All values below are estimates from a machine-learned model of what the named method would give, not calculations or measurements. Some random noise has been added.

With exchange and correlation described by estimated HSE06, the defect-pair binding energy for the first-neighbour pair formed by Br on the F sublattice and a single Cl atom replacing F in fluorite CaF2 (remark: all defects neutral) is -0.6 eV.
For a pair of adjacent defects in rutile GeO2 comprising substitutional Cu on the Ge site and Co at an interstitial site, estimated HSE06 gives the pair binding strength (energy by which the neutral pair lies below its separate neutral constituents) as about 4.1 eV.
For In occupying one Zr site in the first coordination shell of a single Ni interstitial in ZrO2, the estimated HSE06 binding energy (drop in energy from two distant neutral defects to one neutral pair) is about 4.5 eV.
The estimated HSE06 functional places the pairing energy (isolated neutral defects minus neutral pair, positive if bound) for the nearest-neighbour configuration of Te on the O sublattice and P occupying one O site in Al2O3 (R-3c) at 2.22 eV.
With exchange and correlation described by estimated HSE06, the pair binding energy for one Mo atom in an interstitial position in the first coordination shell of a single Al interstitial in bulk 2H-WSe2 (remark: all defects neutral) is 1.2 eV.
Here the pair binding energy (neutral charge states, negative if unbound) for ZnO containing Li substituting for Zn and an extra Co atom between lattice sites as nearest neighbours is given by estimated HSE06 as about 3.7 eV.
If estimated HSE06 is used for a single Cr interstitial and the Br_N substitutional defect in adjacent positions in the Si3N4 (P63/m) lattice, the resulting binding energy (drop in energy from two distant neutral defects to one neutral pair) is about -0.2 eV.
Checked the estimated HSE06 neutral binding energy (referenced to the two isolated neutral defects, positive if pairing is favoured) for one Cr atom in place of a host Al atom and the Zn interstitial on neighbouring sites in AlAs and got about 1.78 eV.
Evaluating the pairwise binding energy for ZnO (P63mc) containing P substituting for Zn and Ru on the Zn sublattice as nearest neighbours (remark: all defects neutral) with estimated HSE06 gives 1.18 eV.
For W at a site normally held by Zr and N occupying one O site side by side in ZrO2 (P21/c), we find the estimated HSE06 neutral binding energy (referenced to the two isolated neutral defects, positive if pairing is favoured) to be about 2.2 eV.
Estimated HSE06 puts the complex binding energy (sum of the two neutral formation energies minus that of the neutral pair) for Na at an interstitial site in the first coordination shell of the Zr interstitial in crystalline InGaZnO4, with Ga and Zn ordered in rows at 0.16 eV.
The estimated HSE06 number for the binding energy (energy released when two neutral defects form a neutral pair) of an interstitial Hf atom and an interstitial Ni atom side by side in GeO2 (P42/mnm) is about 0.16 eV.
